Machine-learning estimates, not calculations

Calculations on the Pnma BaH2(001)/Fm-3m Tl2PtCl6(111) interface with ML-estimated r²SCAN+rVV10 yield a W$_{sep}$ of 0.58 J/m². Calculations on a trigonal ZrTe$_2$(0001)/tetragonal SrNb$_4$O$_6$(001) junction with ML-estimated r²SCAN+rVV10 yield a W$_{sep}$ of 1.05 J/m². With ML-estimated r²SCAN+rVV10, we obtain for a hexagonal Ru(10$\bar{1}$0)/tetragonal CoSn$_2$(101) junction a W$_{sep}$ of 3.34 J/m². With ML-estimated r²SCAN+rVV10, we obtain for Pm-3n Mo3Si(111) on Cmce LaOS(110) (remark: this method failed a lab check: work of separation) a W$_{sep}$ of 2.1 J/m². With ML-estimated r²SCAN+rVV10, we obtain for a tetragonal TiGa$_3$(112)/cubic YIr$_2$(110) junction a W$_{sep}$ of 3.75 J/m². Calculations on an orthorhombic Sr$_2$Ta$_2$O$_7$(010)/tetragonal AlInAs$_2$(100) [zincblende (110)] junction with ML-estimated r²SCAN+rVV10 yield a W$_{sep}$ of 1.17 J/m². Calculations on a rhombohedral KLaTe$_2$(10$\bar{1}$4)/cubic RuSi(100) junction with ML-estimated r²SCAN+rVV10 yield a W$_{sep}$ of 1.44 J/m². With ML-estimated r²SCAN+rVV10, we obtain for a B3 AlSb(110)/rhombohedral KPrO$_2$(10$\bar{1}$4) junction a W$_{sep}$ of 0.57 J/m².